{"compound": "monoclinic Cu3 Mg3 Mo1 Pd7 Zr3", "space_group": "Pm", "method": "ML-r2SCAN", "formation energy [eV atom⁻¹]": -0.49}
{"compound": "CuAu(101)/YAlO3(001) (orthorhombic perovskite structure) interface", "method": "ML-r2SCAN+rVV10", "remark": "this method failed a lab check", "interfacial cleavage energy [J m⁻²]": 1.11}
{"compound": "amorphous Si0.65Sc0.31Ti0.04O1.165N0.453", "method": "an ML model of a learned potential", "density [g/cm^3]": 2.94}
{"compound": "K2Zr3Se6(Se2)", "space_group": "C2/m", "method": "ML-HSE06", "static dielectric constant": 17.5}
{"compound": "In3Cu–a-HfSiO4 interface", "method": "ML-r2SCAN", "remark": "a learned potential made the glass; this method failed a lab check", "metal gate effective work function [eV]": 4.24}
{"compound": "TiSi2(001) (Cmcm) deposited on BaNb2O6(021) (C222_1)", "method": "ML-r2SCAN+rVV10", "remark": "this method failed a lab check", "work of separation (WoS) [J m⁻²]": 0.98}
{"compound": "orthorhombic Bi2 Pd1 Y5", "space_group": "Pnma", "system": "(100)-oriented surface", "method": "ML-r2SCAN+rVV10", "vacuum work function [eV]": 3.12}
{"compound": "MgAl2O4(100) (Fd-3m)/V2O5(001) (P2_1/m) stack", "method": "ML-r2SCAN+rVV10 with HSE06 band edges", "valence band step from V2O5 to MgAl2O4 [eV]": 0.51}
{"compound": "monoclinic ordered Sr1.5Ba0.5ZnO4", "space_group": "C2/m", "method": "ML-r2SCAN+U", "formation energy [eV atom⁻¹]": -2.17}
{"compound": "cubic Be4 Mn1 O7 Pb1", "space_group": "F-43m", "system": "neutral oxygen monovacancy (V_{O}), oxygen-rich environment", "method": "ML-r2SCAN", "defect formation energy [eV]": 5.46}
{"compound": "monoclinic Ga2H2P2O7·6H2O", "space_group": "C2/c", "method": "ML-r2SCAN+rVV10", "electron effective mass [m₀]": 0.53}
{"compound": "monoclinic Mg1 Na7 O10 P1 Sm2", "space_group": "Cm", "method": "ML-r2SCAN", "high-frequency dielectric constant ε∞": 2.95}